MgSiTe3 [P-31m, trigonal], (10-11) surface, from the bulk band edges by ML-HSE06 -> valence band maximum below the vacuum level 5.74 eV
As2PN3 [Cmc2_1, orthorhombic], (110) surface, from the bulk band edges by ML-HSE06 -> valence band maximum below the vacuum level 6.15 eV
ZnPdO3 (zinc palladium oxide) [R-3, rhombohedral], (0001) surface, from the bulk band edges by ML-r2SCAN -> valence band maximum below the vacuum level 6.72 eV
Cu2SiO4 [Pnma, orthorhombic], (100) surface, from the bulk band edges by ML-HSE06 -> valence band maximum below the vacuum level 7.23 eV
CsNaO (cesium sodium oxide) [P4/nmm, tetragonal], (001) surface, from the bulk band edges by ML-HSE06 -> valence band maximum below the vacuum level 2.23 eV
Zn2Ge3O8 [P4_332, cubic], (110) surface, from the bulk band edges by ML-r2SCAN -> valence band maximum below the vacuum level 8.16 eV
C12H15N5O3 [P-1, triclinic], (101) surface, from the bulk band edges by ML-r2SCAN+rVV10 -> valence band maximum below the vacuum level 5.78 eV
SrHfO3 (strontium hafnium oxide) [R-3, rhombohedral], (01-12) surface, from the bulk band edges by ML-r2SCAN -> valence band maximum below the vacuum level 5.25 eV
Zn2TeS [I-42d], (001) surface, from the bulk band edges by ML-HSE06 -> valence band maximum below the vacuum level 5.70 eV
YScO3 (yttrium scandium oxide) [Pnma, orthorhombic], (100) surface, from the bulk band edges by ML-HSE06 -> valence band maximum below the vacuum level 7.10 eV
MgCrO4 (magnesium chromium oxide) [C2/m, monoclinic], (20-1) surface, from the bulk band edges by ML-HSE06 -> valence band maximum below the vacuum level 8.68 eV
Rb2MoS4 (rubidium molybdenum sulfide) [Pnma, orthorhombic], (100) surface, from the bulk band edges by ML-r2SCAN+rVV10 -> valence band maximum below the vacuum level 5.32 eV
YBO3 [Pnma, orthorhombic], (001) surface, from the bulk band edges by ML-r2SCAN -> valence band maximum below the vacuum level 5.98 eV
LiGeNbO5 [C2/c, monoclinic], (010) surface, from the bulk band edges by ML-HSE06 -> valence band maximum below the vacuum level 8.50 eV
Ga4SnAs2Se [I-42m, tetragonal], (101) surface, from the bulk band edges by ML-HSE06 -> valence band maximum below the vacuum level 5.05 eV
Ca2SiO4 [Fddd], (001) surface, from the bulk band edges by ML-r2SCAN -> valence band maximum below the vacuum level 6.83 eV